Properties predicted by machine learning (not calculations):

NbGe7H4IN (space group No. 14) | ML-r2SCAN+rVV10 | mean electron mass: 0.63 electron masses
KTlSiSeS2 (space group C2/m), at 300 K | ML-r2SCAN+rVV10 | isotopically pure lattice thermal conductivity: 0.49 W/(m K)
zinc arsenide ZnAs2 (space group No. 98), calculated at 300 K | ML-r²SCAN | isotopically pure lattice thermal conductivity: 4.7 W/(m K)
Cr2Mo3RhO12F3 (space group P4/nmm) | ML-GW (G₀W₀@r2SCAN) | predicted band gap: 2.48 eV
amorphous In0.54Mg0.39Si0.07Ox | ML-r2SCAN+rVV10 (remark: a learned potential made the glass) | Young's modulus: 113 GPa
MnMgPo2 (space group P-4m2) | ML-HSE06 | predicted band gap: 2.19 eV
lithium indium molybdenum oxide LiInMo3O8 (space group No. 156), substitutional iron impurity at the molybdenum site, under the most favorable growth conditions for the defect | ML-r2SCAN with HSE06 band edges (remark: further charges may be stable) | formation energy with Fermi level in mid gap: 1.24 eV
cubic MgAl2O4(111) with a L12 HfIr3(100) overlayer, lattice match 3 | ML-r2SCAN+rVV10 (remark: this method failed a lab check) | work of separation: 3.08 J/m²
InAs1−xPx (x = 0.875)–HgxZn1−xSe (x = 0.0625) heterointerface, pseudomorphic on Ge(110) | ML-HSE06 with spin–orbit coupling (remark: this method failed a lab check) | electron barrier from the first layer into the second: 0.18 eV
osmium sulfide OsS2 (space group No. 205), (100)-oriented surface | ML-r²SCAN | ionization potential: 5.01 eV
Zn3Ag6GeTe6S2 (space group No. 72) | ML-r2SCAN+rVV10 | predicted band gap: 0.05 eV
BaTeO4 (space group No. 88), (001)-oriented surface, from the bulk band edges | ML-r²SCAN | ionization potential: 7.27 eV
GaAs1−xSbx (x = 0.125)–In0.5Ga0.5As0.6875P0.3125 heterointerface, pseudomorphic on In0.25Al0.75As(110) | ML-HSE06 with spin–orbit coupling (remark: this method failed a lab check) | electron barrier from the first layer into the second: -0.01 eV
Sr-La-Mg compound Sr4LaMg5 (space group No. 123) | ML-r²SCAN | energy of formation: -0.05 eV per atom
KRh3B2 (space group P-3c1) | ML-r2SCAN+rVV10 | predicted band gap: 0.00 eV
interface between Rh2Si and O-terminated diamond(001) | ML-r²SCAN | interface energy: -1.08 J/m²